Estimated by a model fitted to DFT

Substitutional Sr on the In site complexed with a P monovacancy (Sr_In–V_P) in ZB indium(III) phosphide was studied in estimated hybrid DFT (HSE06), where its Eb for Fermi energy at the conduction band edge (energy cost of separating the pair) equals 0.53 eV.

Within estimated hybrid DFT (HSE06), substitutional N on the O site complexed with substitutional W on the Sr site (N_O–W_Sr) in tetragonal strontium titanium oxide (I4/mcm) is found to have an Eb for neutral pair from neutral constituents (energy cost of separating the pair) of 2.31 eV.

Substitutional Mn on the Ca site complexed with an interstitial Co atom (Mn_Ca–Co_i) in fluorite calcium fluoride was studied in ML-estimated hybrid DFT (HSE06), where its Eb for Mn_Ca′ + Co_i′ ⇌ (Mn_Ca–Co_i)′′ (energy cost of separating the pair) equals 0.83 eV.

A Ga monovacancy complexed with an interstitial F atom (V_Ga–F_i) in cubic gallium(III) phosphide was studied in ML-estimated hybrid DFT (HSE06), where its Eb for Fermi energy at the conduction band edge (energy cost of separating the pair) equals -0.8 eV.